These calculated values have been blurred a little, so none is exact

monoclinic HfO2 (space group P21/c), substitutional Y on the Hf sublattice beside C on the O site; approximate HSE06; binding energy (positive if they attract) (C_O(+4) + Y_Hf(-1) → C_O–Y_Hf(+3)): 0.92 eV
wurtzite GaN (space group P63mc), As on N's site next to Fe on Ga's site; approximate HSE06; binding energy in the neutral charge state: 0.41 eV